# Output of a DFT surrogate for materials that may not exist

ML-r2SCAN+U+rVV10 run on NiBrF₂ (R3̄m) finished: density = 4.5 g/cm³
ML-r2SCAN+U and HSE06 run on KFe₃Te₂O₁₄H₆ (R3̄m) finished: strongest infrared line's intensity = 4994 km/mol